Rough figures, taken from calculations and perturbed at random

monoclinic HfO2 in P21/c, interstitial O | approximate HSE06 | (0/-2) charge transition level below the CBM 3.76 eV
alpha-Al2O3, C–N complex (C_O–N_O) | approximate HSE06 | (-2/-3) charge transition level above the VBM 5.26 eV
wurtzite GaN, P–N complex (P_N–N_i) | approximate HSE06 (remark: P_N–N_i(+3) has rearranged away from the named sites) | (+3/+1) charge transition level above the VBM 1.3 eV
ordered Hf0.5Zr0.5O2 in Pc, N–N complex (N_O–N_O), ordered alloy structure | approximate HSE06 | association energy (positive = bound) for N_O[-1] + N_O[-1] ⇌ (N_O-N_O)[-2] -0.42 eV